Surrogate-model predictions

Formula & Symmetry & System & Functional & Result \\
\hline
4H-SiC & P63mc & complex of a niobium atom occupying a silicon site and interstitial hydrogen & ML-HSE06 & binding energy evaluated at mid-gap 1.09 eV \\
bixbyite In2O3 & - & extra, interstitial O atom beside a F interstitial & ML-estimated HSE06 & binding energy evaluated at the host's own trapped hole's level 0.09 eV \\
monoclinic HfO2 & - & nearest-neighbor pair of niobium on the hafnium site and molybdenum replacing a hafnium atom & ML-estimated HSE06 & binding energy for E_F pinned at the conduction band's bottom -0.35 eV \\
germanium & - & K_i-O_i pair & surrogate HSE06 & binding energy, neutral complex from neutral partners 0.39 eV \\
zinc-blende SiGe & - & complex of tin replacing a germanium atom and a Na_i interstitial, an ordered alloy & surrogate HSE06 & binding energy (positive if they attract) (Sn_Ge(0) + Na_i(+1) → Sn_Ge–Na_i(+1)) 0.11 eV \\
wurtzite BeO & P63mc & complex of N substituting for O and Se at a site normally held by O at nearest-neighbour separation & estimated HSE06 & binding energy (positive if they attract) (N_O(+1) + Se_O(+2) → N_O–Se_O(+3)) 0.54 eV \\
wurtzite AlN & P63mc & titanium replacing an aluminum atom paired with a Li_i interstitial & ML-HSE06 & association energy for Ti_Al(-1) + Li_i(+1) → Ti_Al–Li_i(0) 1.18 eV \\
bulk 2H-WS2 & - & C on S's site next to Na on W's site & ML-HSE06 & complex binding energy for total charge -2 0.7 eV \\
beta-Ga2O3 & - & complex of Ca in place of one Ga atom and an extra, interstitial F atom & ML-predicted HSE06 & binding energy associated with Ca_Ga(0) + F_i(+1) → Ca_Ga–F_i(+1) 1.03 eV \\
c-Si & - & Pd on Si's site next to S on Si's site & estimated HSE06 & Fermi-level-dependent binding energy at mid-gap 1.54 eV \\
h-BN & - & Li on B's site next to interstitial Mn & surrogate HSE06 & charge-conserving binding energy for Li_B(-1) + Mn_i(+1) → Li_B–Mn_i(0) 4.1 eV \\
monoclinic ZrO2 & - & single Li interstitial next to an extra Fe atom between lattice sites & ML-HSE06 & binding energy (positive if they attract) (Fe_i(+3) + Li_i(+1) → Fe_i–Li_i(+4)) -0.37 eV \\